ML estimates for known or invented materials (not calculations).

Within ML-r2SCAN+rVV10, monoclinic C14H12P4PbS2 (space group Pc) is found to have a hole mass of 4 m_0. Within ML-r2SCAN+rVV10, monoclinic C6H12CuCl4OS2 (space group Cc) is found to have a hole mass of 12 m_0. rhombohedral Rb2U3RuO12 (space group R-3m) was studied in ML-DFT-r2SCAN, where its hole mass equals 4 m_0. Within ML-DFT-r2SCAN, triclinic BaCaCu(PO4)2 (space group P-1) is found to have a hole mass of 16 m_0. Within ML-DFT-r2SCAN, Li3LaSc2Se6 (space group Pmn21) is found to have a hole mass of 0.6 m_0. C3H3KN10O2 (space group P-1) was studied in ML-r2SCAN+rVV10, where its hole mass equals 12 m_0. Within ML-r2SCAN+U, monoclinic Ac2AlAsO6 (space group C2/m) is found to have a hole mass of 1.1 m_0. orthorhombic IrSiS (space group Pbca) was studied in ML-DFT-r2SCAN, where its hole mass equals 0.6 m_0.